According to ML-r2SCAN meta-GGA, LuCuMo₂Se₈ (space group No. 82) has a modulus of rigidity of 15 GPa.
At the ML-r2SCAN meta-GGA level, Y₃Cu₂Zn₄ (space group No. 12) shows a modulus of rigidity of 30 GPa.
According to ML-r2SCAN meta-GGA, Li₂Mg₃₀Zn₈O₃₉ (space group No. 2) has a modulus of rigidity of 115 GPa.
According to ML-r2SCAN meta-GGA, Zn₁₅SnS₁₆ (space group No. 156) has a modulus of rigidity of 32 GPa.